Learned estimates of DFT results (not calculations):

At the ML-DFT (PBEsol) level, hexagonal OsSb in P6_3/mmc, no. 194 shows an intrinsic resistivity at 300 K of 24.7 μΩ-cm.
According to ML-DFT (r2SCAN), the (2 0 -1) surface of monoclinic Cd2O(SO4) in C2/m, no. 12 has a surface energy γ of 0.44 J/m^2.
At the ML-DFT (r2SCAN) level, Sn in dilute solid solution in cubic Mo in Im-3m, no. 229 shows a heat of solution with respect to the pure elemental solute of 0.58 eV.
At the ML-r²SCAN+U and HSE06 level, triclinic BaAlO3 in P-1, no. 2 shows a static εr of 10.4.
According to ML-hybrid DFT (HSE06), tungsten incorporated on the tantalum sublattice in orthorhombic Ta2Pt3Se8 in Pbam, no. 55 (remark: further charges may be stable) has an ε(+1/0) − Ev of 0.98 eV.
At the ML-DFT (r2SCAN) level, a neutral boron monovacancy in tetragonal BTaC2 in P4/mmm, no. 123 (B-rich) shows a defect formation enthalpy ΔHf of 0.72 eV.
According to ML-r²SCAN+rVV10 with HSE06 band edges, C2/m BiSe2(100) on Cmcm SnSe(010) has a VBM of the film relative to the substrate of -0.80 eV.
According to ML-DFT (r2SCAN), the diamond(100)/TaTe2 interface has an interfacial energy γ of 4.35 J/m^2.